Surrogate-model predictions

Zr3O (10-11) [R-3c] deposited on FePd (101) [P4/mmm] was studied in ML-predicted r2SCAN+rVV10, where its ideal work of separation equals 3.33 J/m2.
PdCoO2 (01-15) [R-3m] deposited on CuGaTe2 (110) [I-42d] was studied in ML-predicted r2SCAN+rVV10 (remark: this method failed a lab check: work of separation), where its ideal work of separation equals 1.47 J/m2.
Within ML-predicted r2SCAN+rVV10, V3B2 (201) [P4/mbm] deposited on BaZnF4 (010) [Cmc2_1] (remark: this method failed a lab check: work of separation) is found to have an ideal work of separation of 0.91 J/m2.
Ag3Sn (100) [Pmmn] deposited on La2O3 (0001) [P-3m1] was studied in ML-predicted r2SCAN+rVV10 (remark: this method failed a lab check: work of separation), where its ideal work of separation equals 0.6 J/m2.
Sr(001) on PbWO4(001) (scheelite structure) was studied in ML-predicted r2SCAN+rVV10 (remark: this method failed a lab check: a work of adhesion's change between two substrates), where its ideal work of separation equals 1.09 J/m2.
Pm-3m ScF3(100) on I4/mmm Ba2ZrO4(001) was studied in ML-predicted r2SCAN+rVV10, where its ideal work of separation equals 1.46 J/m2.
Within ML-predicted r2SCAN+rVV10, WC (10-11) [P-6m2] deposited on HgCdO2 (11-1) [C2/m] (remark: this method failed a lab check: work of separation) is found to have an ideal work of separation of 2.92 J/m2.
P63/mmc Zn(0001) on Fd-3m MgCu2(110) was studied in ML-predicted r2SCAN+rVV10, where its ideal work of separation equals 2.39 J/m2.
YCrO3 (001) [Pnma] deposited on Mg2Sn (110) [Fm-3m] was studied in ML-predicted r2SCAN+rVV10, where its ideal work of separation equals 1.65 J/m2.
Within ML-predicted r2SCAN+rVV10, GaTe (20-1) [C2/m] deposited on Ar (100) [Fm-3m] is found to have an ideal work of separation of 0.14 J/m2.
Ac (111) [Fm-3m] deposited on PdGe (011) [Pnma] was studied in ML-predicted r2SCAN+rVV10, where its ideal work of separation equals 2.55 J/m2.
YGe (001) [Cmcm] deposited on ScTe (10-10) [P6_3/mmc] was studied in ML-predicted r2SCAN+rVV10, where its ideal work of separation equals 0.65 J/m2.
Pm-3m Ba3SnO(110) on P21/c LaTaO4(001) was studied in ML-predicted r2SCAN+rVV10 (remark: this method failed a lab check: work of separation), where its ideal work of separation equals 1.09 J/m2.
TaMoN (001) [P4/nmm] deposited on B13C2 (01-15) [R-3m] was studied in ML-predicted r2SCAN+rVV10, where its ideal work of separation equals 1.78 J/m2.
Within ML-predicted r2SCAN+rVV10, R-3m PtCoO2(0001) on P4/mmm FeNi(101) is found to have an ideal work of separation of 5.76 J/m2.
Ti2AlN (10-10) [P6_3/mmc] deposited on ZrSiO4 (100) [I4_1/amd] was studied in ML-predicted r2SCAN+rVV10 (remark: this method failed a lab check: work of separation), where its ideal work of separation equals 0.88 J/m2.
Within ML-predicted r2SCAN+rVV10, Sn (100) [I4_1/amd] deposited on KAs (010) [P2_12_12_1] (remark: this method failed a lab check: work of separation) is found to have an ideal work of separation of 0.32 J/m2.
Fm-3m Pd(100) on Cmc21 Bi2SiO5(110) was studied in ML-predicted r2SCAN+rVV10 (remark: this method failed a lab check: work of separation), where its ideal work of separation equals 1.23 J/m2.
Within ML-predicted r2SCAN+rVV10, TiN (100) [Fm-3m] deposited on KErS2 (10-11) [R-3m] (remark: this method failed a lab check: work of separation) is found to have an ideal work of separation of 0.51 J/m2.
CaMoO4 (101) [I4_1/a] deposited on BaSe (100) [Fm-3m] was studied in ML-predicted r2SCAN+rVV10, where its ideal work of separation equals 0.71 J/m2.
ScPO4 (100) [I4_1/amd] deposited on YOF (0001) [R-3m] was studied in ML-predicted r2SCAN+rVV10, where its ideal work of separation equals 0.61 J/m2.
Within ML-predicted r2SCAN+rVV10, HfTe3 (001) [P2_1/m] deposited on Pb2O3 (100) [P2_1/c] (remark: this method failed a lab check: work of separation) is found to have an ideal work of separation of 0.37 J/m2.
Bi(0001) on MoB2(01−12) (rhombohedral MoB2 structure) was studied in ML-predicted r2SCAN+rVV10 (remark: this method has passed no lab check, and failed one on pairs that react), where its ideal work of separation equals 1.44 J/m2.
Within ML-predicted r2SCAN+rVV10, I4/mmm Y2BiO2(001) on P-43m Cu3NbS4(100) (remark: this method failed a lab check: work of separation) is found to have an ideal work of separation of 1.98 J/m2.